Estimated by a model fitted to DFT

Task: estimate the estimated r2SCAN+rVV10 result for the YB<sub>6</sub>(111) (Pm-3m)/MgAl<sub>2</sub>Se<sub>4</sub>(0001) (R-3m) interface (remark: this method failed a lab check: work of separation).
Answer: ideal work of separation (W<sub>sep</sub>) 0.31 J/m2

Task: estimate the estimated r2SCAN+rVV10 result for the Ti<sub>2</sub>C(110) (Fd-3m)/KAuO<sub>2</sub>(010) (Pmmm) interface (remark: this method failed a lab check: work of separation).
Answer: ideal work of separation (W<sub>sep</sub>) 1.67 J/m2

Q: What does estimated r2SCAN+rVV10 give for the NbSb<sub>2</sub>(20-1) (C2/m)/CoSi<sub>2</sub>(111) (Fm-3m) interface?
A: The ideal work of separation (W<sub>sep</sub>) is 1.74 J/m2.

Task: estimate the estimated r2SCAN+rVV10 result for I4/mmm ZrH2(101) on Pmmn Cu3Sn(100).
Answer: ideal work of separation (W<sub>sep</sub>) 1.91 J/m2

Task: estimate the estimated r2SCAN+rVV10 result for the NbGa<sub>3</sub>(112) (I4/mmm)/TaN(10-11) (P-62m) interface.
Answer: ideal work of separation (W<sub>sep</sub>) 2.67 J/m2

Task: estimate the estimated r2SCAN+rVV10 result for the CoSi<sub>2</sub>(110) (Fm-3m)/Ti<sub>2</sub>O(01-11) (P-3m1) interface.
Answer: ideal work of separation (W<sub>sep</sub>) 3.46 J/m2

Q: What does estimated r2SCAN+rVV10 give for the YMg(100) (Pm-3m)/CeO<sub>2</sub>(110) (Fm-3m) interface (remark: this method failed a lab check: work of separation)?
A: The ideal work of separation (W<sub>sep</sub>) is 3.35 J/m2.

Q: What does estimated r2SCAN+rVV10 give for the YMg(111) (Pm-3m)/Hf<sub>2</sub>S(0001) (P6<sub>3</sub>/mmc) interface?
A: The ideal work of separation (W<sub>sep</sub>) is 2.68 J/m2.

Task: estimate the estimated r2SCAN+rVV10 result for Cmcm CaTi2O4(010) on Pmmn Ag3Sn(100).
Answer: ideal work of separation (W<sub>sep</sub>) 1.61 J/m2

Q: What does estimated r2SCAN+rVV10 give for the BeS(100) (F-43m)/NaF(100) (Fm-3m) interface?
A: The ideal work of separation (W<sub>sep</sub>) is 0.73 J/m2.

Task: estimate the estimated r2SCAN+rVV10 result for the GeO<sub>2</sub>(100) (P4<sub>2</sub>/mnm)/SnTe(100) (Fm-3m) interface.
Answer: ideal work of separation (W<sub>sep</sub>) 0.55 J/m2

Q: What does estimated r2SCAN+rVV10 give for the ZrRu(100) (Pm-3m)/Ti<sub>3</sub>InN(100) (Pm-3m) interface?
A: The ideal work of separation (W<sub>sep</sub>) is 4.38 J/m2.

Task: estimate the estimated r2SCAN+rVV10 result for the CaGe<sub>2</sub>O<sub>5</sub>(010) (P-1)/BN(0001) (P6<sub>3</sub>/mmc) interface.
Answer: ideal work of separation (W<sub>sep</sub>) 0.27 J/m2

Q: What does estimated r2SCAN+rVV10 give for the Ti<sub>4</sub>O<sub>5</sub>(100) (I4/m)/CaO<sub>2</sub>(001) (I4/mmm) interface (remark: this method failed a lab check: work of separation)?
A: The ideal work of separation (W<sub>sep</sub>) is 5.08 J/m2.

Task: estimate the estimated r2SCAN+rVV10 result for La(111) on a Si-terminated La<sub>2</sub>SiO<sub>5</sub>(010) (X1 oxyorthosilicate type) substrate (remark: this method failed a lab check: a work of adhesion's change between two substrates).
Answer: separation work 1.14 J/m2

Task: estimate the estimated r2SCAN+rVV10 result for P63/mmc Hf(0001) on R-3m TlBiS2(0001) (remark: this method failed a lab check: work of separation).
Answer: ideal work of separation (W<sub>sep</sub>) 0.77 J/m2